Surrogate-model predictions

compound, method, remark, result
cubic hafnium nitride (100)/tetragonal zirconium dihydride (101) junction, ML-predicted r2SCAN+rVV10, -, work per unit area to separate the interface into two free surfaces 1.67 J/m²
cubic titanium nickel tin (110)/orthorhombic lanthanum indate (100) junction, ML-predicted r2SCAN+rVV10, -, work per unit area to separate the interface into two free surfaces 2.55 J/m²
cubic holmium monotelluride (100)/monoclinic scandium niobate (110) junction, ML-predicted r2SCAN+rVV10, this method failed a lab check: work of separation, work per unit area to separate the interface into two free surfaces 1.02 J/m²
rhombohedral bismuth triiodide (01-12)/cubic aluminum phosphide (110) junction, ML-predicted r2SCAN+rVV10, -, work per unit area to separate the interface into two free surfaces 0.45 J/m²
CrB-type tantalum monoboride (111)/cubic scandium monoselenide (100) junction, ML-predicted r2SCAN+rVV10, -, work per unit area to separate the interface into two free surfaces 1.85 J/m²
P6/mmm HfB2(10-11) on Pm-3n Cr3Si(111), ML-predicted r2SCAN+rVV10, -, work per unit area to separate the interface into two free surfaces 4.32 J/m²
tetragonal dimolybdenum boride (001)/tetragonal copper tungsten sulfide (001) junction, ML-predicted r2SCAN+rVV10, this method failed a lab check: work of separation, work per unit area to separate the interface into two free surfaces 2.31 J/m²
cubic LaNi2(111)/orthorhombic copper monotelluride (001) junction, ML-predicted r2SCAN+rVV10, -, work per unit area to separate the interface into two free surfaces 1.54 J/m²
Sb(0001) on CeO2(110) (fluorite structure), ML-predicted r2SCAN+rVV10, this method failed a lab check: a work of adhesion's change between two substrates, reversible work per unit area to separate the interface into two free surfaces 0.4 J/m²
Pm-3m Ti3InN(111) on P63/mmc Re(0001), ML-predicted r2SCAN+rVV10, -, work per unit area to separate the interface into two free surfaces 4.95 J/m²
Al3Sc(111)/titanium carbide (110) interface, ML-predicted r2SCAN+rVV10, "this method has passed no lab check, and failed one on pairs that react", reversible work per unit area to separate the interface into two free surfaces 4.02 J/m²
skutterudite cobalt triantimonide (110)/cubic ScAuSn(110) junction, ML-predicted r2SCAN+rVV10, -, work per unit area to separate the interface into two free surfaces 2.2 J/m²
P63/mcm Y5Si3(0001) on P4/mbm YB4(100), ML-predicted r2SCAN+rVV10, -, work per unit area to separate the interface into two free surfaces 3.16 J/m²
cubic barium stannate (100)/body-centered cubic silver phosphate (100) junction, ML-predicted r2SCAN+rVV10, -, work per unit area to separate the interface into two free surfaces 1.71 J/m²
Fm-3m ThN(111) on P3121 IrGe4(10-11), ML-predicted r2SCAN+rVV10, -, work per unit area to separate the interface into two free surfaces 3.32 J/m²
D03-ordered triiron aluminide (100)/cubic ruthenium aluminide (110) junction, ML-predicted r2SCAN+rVV10, -, work per unit area to separate the interface into two free surfaces 3.91 J/m²
P-3m1 CaMg2As2(0001) on P-3m1 BaMg2Sb2(0001), ML-predicted r2SCAN+rVV10, -, work per unit area to separate the interface into two free surfaces 0.87 J/m²
orthorhombic zirconium monosilicide (111)/orthorhombic molybdenum trioxide (100) junction, ML-predicted r2SCAN+rVV10, this method failed a lab check: work of separation, work per unit area to separate the interface into two free surfaces 2.12 J/m²
Fm-3m Li2Se(111) on Fm-3m CaSe(100), ML-predicted r2SCAN+rVV10, -, work per unit area to separate the interface into two free surfaces 0.39 J/m²
lanthanum(111)/dinickel silicide (210) interface, ML-predicted r2SCAN+rVV10, "this method has passed no lab check, and failed one on pairs that react", reversible work per unit area to separate the interface into two free surfaces 3 J/m²
cubic ZrRu(100)/cubic cobalt monosilicide (100) junction, ML-predicted r2SCAN+rVV10, -, work per unit area to separate the interface into two free surfaces 4 J/m²
I4/mcm Zr2Ni(211) on I4/mmm In(001), ML-predicted r2SCAN+rVV10, -, work per unit area to separate the interface into two free surfaces 2.9 J/m²
B1 terbium monotelluride (100)/cubic LaMg(100) junction, ML-predicted r2SCAN+rVV10, -, work per unit area to separate the interface into two free surfaces 1.19 J/m²
P-3m1 Ni2In3(01-11) on C2 Ni5Ge3(100), ML-predicted r2SCAN+rVV10, -, work per unit area to separate the interface into two free surfaces 2.6 J/m²